Sr$_2$Sc$_2$O$_5$ (Ima2) by ML-r2SCAN → electron Frohlich coupling 2.75
Nd$_4$NO$_3$Cl$_3$ (P6$_3$mc) by ML-r2SCAN → electron Frohlich coupling 4.1
MgCuF$_4$ (C2) by ML-r2SCAN → electron Frohlich coupling 11.4
CsTmS$_2$ (R-3m) by ML-r²SCAN+rVV10 and r²SCAN → electron Frohlich coupling 1.82